Machine-learning estimates, not calculations

Task: estimate the estimated r2SCAN+rVV10 result for α-Ta(110) with an orthorhombic TaNi$_{3}$(010) overlayer.
Answer: interface separation energy 5.38 J/m^2

Q: What does estimated r2SCAN+rVV10 give for the GeO$_{2}$(0001) (quartz structure)–In(101) interface (remark: this method failed a lab check: a work of adhesion's change between two substrates)?
A: The work of interfacial separation per unit area is 0.37 J/m^2.

Task: estimate the estimated r2SCAN+rVV10 result for cubic SrS(100) with a cubic ScAs(100) overlayer (remark: this method failed a lab check: work of separation).
Answer: interface separation energy 0.46 J/m^2

Task: estimate the estimated r2SCAN+rVV10 result for P63/mmc Mg(0001) on Pmmn TaNi3(001).
Answer: interface separation energy 2.91 J/m^2

Q: What does estimated r2SCAN+rVV10 give for Imm2 Cu2SnTe3(101) on Pm-3m FeNi3(111)?
A: The interface separation energy is 1.99 J/m^2.

Q: What does estimated r2SCAN+rVV10 give for P21/c LaTaO4(100) on R-3m RbLaO2(10-14)?
A: The interface separation energy is 1.12 J/m^2.

Q: What does estimated r2SCAN+rVV10 give for monoclinic Ta$_{2}$O$_{5}$(110) with an orthorhombic Cr$_{3}$C$_{2}$(001) overlayer (remark: this method failed a lab check: work of separation)?
A: The interface separation energy is 2.27 J/m^2.

Q: What does estimated r2SCAN+rVV10 give for rhombohedral NaYS$_{2}$(0001) with a cubic ScSb(100) overlayer (remark: this method failed a lab check: work of separation)?
A: The interface separation energy is 0.28 J/m^2.